# Estimates from a network trained on simulations (not calculations)

| formula | symmetry | system | functional | result |
|---|---|---|---|---|
| hexagonal Co4Fe15Ga4Ge3 | P6_3/mmc | (10-10) face | ML-RPBE | O adsorption energy (RPBE) -0.36 eV |
| rhombohedral Ag2AlSr2 | R3 | (10-10) face | ML-RPBE | C adsorption energy (RPBE) 2.85 eV |
| monoclinic Ag4Fe3Mg9PrZn | C2/m | (021) face | ML-r2SCAN | r²SCAN adsorption energy of H2O -0.80 eV |
| tetragonal AsCuPdZr | P4/nmm | (100) face | an ML model of the study of adsorption in HSE06 (starting from r2SCAN's structures) | DFT-HSE06 adsorption energy of atomic hydrogen -0.81 eV |
| triclinic Cu2FP | P1 | (010) face | an ML model of the study of adsorption in HSE06+D4 (starting from r2SCAN+rVV10's structures) | energy of adsorption of hydrogen from D4-corrected HSE06 -0.29 eV |
| trigonal As2O6Pb | P-31m | (0001) face | ML-RPBE | H adsorption energy (RPBE) 1.10 eV |
| hexagonal S2Se2VW | P-6m2 | (20-21) face | ML-r2SCAN | r²SCAN adsorption energy of H -0.88 eV |
| monoclinic C5NbZr4 | C2/m | (11-2) face | ML-r2SCAN | r²SCAN adsorption energy of N -0.48 eV |
| triclinic Co9O10 | P-1 | (1-10) face | ML-BEEF-vdW, on RPBE's structures | E_ads(S) from BEEF-vdW 0.07 eV |
| tetragonal AgLa3SiSn2Ti | I4/m | (001) face | ML-RPBE | H adsorption energy (RPBE) -0.19 eV |
| tetragonal Au8BaNi4 | I4/mmm | (107) face | ML-r2SCAN | r²SCAN adsorption energy of CO -1.92 eV |
| La6P2TeS3 | C2/m | (110) surface | ML-r2SCAN | r²SCAN adsorption energy of H -0.71 eV |
| monoclinic Bi4In2S9 | C2/c | (11-2) face | an ML model of the study of adsorption in HSE06 (starting from r2SCAN+rVV10's structures) | E_ads of CO (HSE06) -0.23 eV |
| cubic AsHf | Fm-3m | (100) face | ML-r2SCAN | r²SCAN adsorption energy of OH -1.44 eV |
| orthorhombic Au3In2Sb | Immm | (100) face | ML-RPBE | H adsorption energy (RPBE) 0.33 eV |
| orthorhombic Fe11LaW | Imm2 | (031) face | ML-RPBE | ΔE_ads(H2O) at the RPBE level -0.59 eV |
| monoclinic Ge4Mg2Sr | C2/c | (110) face | ML-RPBE | O adsorption energy (RPBE) -0.96 eV |
| triclinic Co4FeLa2O15Sr3 | P1 | (100) face | ML-r2SCAN | r²SCAN adsorption energy of H -2.06 eV |
| rhombohedral Ge4NTa3 | R-3m | (0001) face | ML-r2SCAN | r²SCAN adsorption energy of H -0.20 eV |
| tetragonal RhSn3Sr | I4mm | (001) face | ML-RPBE | N adsorption energy (RPBE) 0.79 eV |
| Zr3C2Bi2 | P-3m1 | (0001) surface | ML-r2SCAN | r²SCAN adsorption energy of COOH 0.31 eV |
| Zn29Hf6BiO4 | P2/m | (001) surface | ML-RPBE | ΔE_ads(OH) at the RPBE level 0.00 eV |
| InAl2Si2 | I4/mmm | (001) surface | ML-RPBE | O adsorption energy (RPBE) -0.21 eV |
| tetragonal AlFe6Ge | P4/mmm | (112) face | an ML model of the study of adsorption in HSE06 (starting from r2SCAN's structures) | E_ads of CH3 (HSE06) 0.32 eV |
| tetragonal CoF6Mg2 | P4_2/mnm | (110) face | ML-r2SCAN | r²SCAN adsorption energy of F 0.12 eV |
| EuLa2O4 | Pnma | (011) surface | ML-r2SCAN | r²SCAN adsorption energy of O -1.30 eV |
| tetragonal La2Si | P4_2/mnm | (001) face | ML-RPBE | O adsorption energy (RPBE) -2.89 eV |
| monoclinic Ge2MnRe | P2_1/m | (001) face | an ML model of the study of adsorption in HSE06 (starting from r2SCAN's structures) | DFT-HSE06 adsorption energy of atomic hydrogen -0.60 eV |
| triclinic Nb5Ta4W2 | P-1 | (110) face | ML-RPBE | S adsorption energy (RPBE) -3.10 eV |
| orthorhombic C2Nb3O12 | Pbcn | (100) face | ML-RPBE | H adsorption energy (RPBE) -0.98 eV |
| TaNb2Au | Ama2 | (110) surface | ML-RPBE | H adsorption energy (RPBE) -0.91 eV |
| monoclinic Co5Rh5S16 | Pc | (310) face | an ML model of the study of adsorption in HSE06+D4 (starting from r2SCAN's structures) | energy of adsorption of sulfur from D4-corrected HSE06 -0.39 eV |